## Ag2BaSe2 (R-3)
ML-HSE06 hybrid DFT results
predicted bandgap energy: 1.7 eV

## interface of β-Al1.25In0.5Ga0.25O3 with β-Al0.5Ga1.5O3, (−201) orientation, at the in-plane lattice constant of β-Ga2O3
an ML model of a dielectric-dependent hybrid with spin–orbit coupling results
remark: this method failed a lab check
electron barrier from β-Al1.25In0.5Ga0.25O3 into β-Al0.5Ga1.5O3: -0.3 eV